A fitted model's guesses for possibly hypothetical materials (not first-principles results):

[ML-HSE06 hybrid DFT] Ba4SrEu4ZnPt2O16 (P-1, no. 2): predicted E_gap = 2.5 eV
[ML-HSE06+SOC] Ga0.375In0.625P/GaAs interface on a (001) Al0.5Ga0.5P substrate (remark: this method failed a lab check): conduction-band edge of GaAs above that of In0.625Ga0.375P = 0.1 eV
[ML-r2SCAN meta-GGA] amorphous Si–Zr–O–N (29.3 at.% Si, 6 at.% Zr, 53.1 at.% O and 11.7 at.% N) (remark: a learned potential made the glass): ε(0) = 6.3
[ML-r²SCAN+U] Cu2CoF6 (C2/m, no. 12): hole mass = 11 m_e
[ML-r²SCAN+rVV10 with HSE06 band edges] monolayer SnS on Ni(111) (remark: this method failed a lab check): n-type Schottky barrier height = 0.8 eV
[ML-HSE06+SOC] In0.75Ga0.25As0.75P0.25/In0.5625Ga0.4375As0.125P0.875 interface on a (001) InP substrate (remark: this method failed a lab check): valence-band edge of In0.75Ga0.25As0.75P0.25 above that of In0.5625Ga0.4375As0.125P0.875 = 0.2 eV
[ML-HSE06 hybrid DFT] K3Ta3O6(BO3)2 (P-62m): electronic contribution to the dielectric constant = 3.7
[ML-r²SCAN+rVV10] P4/mmm CuAu(001) on Immm Sr2PdO3(001) (remark: this method failed a lab check): ideal work of separation (W_sep) = 1.4 J m-2
[ML-r2SCAN meta-GGA] Sc2MnS4 (C2/m, no. 12), neutral Mn vacancy (VMn), manganese-rich environment: E_form = 2.7 eV
[ML-r²SCAN+rVV10] amorphous Ni76Ba16Ge8 oxide (remark: a learned potential made the glass): mass density (ρ) = 5.5 g/cm^3
[ML-r²SCAN+U] CuFeI2Cl2 (C2, no. 5): hole mass = 3 m_e
[ML-HSEsol] Cd2Si3Se7S (P1, no. 1) (remark: without LO-TO splitting): highest Γ-point phonon frequency = 521 1/cm